# Estimates from a network trained on simulations for real and hypothetical materials (not calculations)

Q: What does ML-r²SCAN give for Y5Ir4In in P4/mmm?
A: The ω_p is 3.93 eV.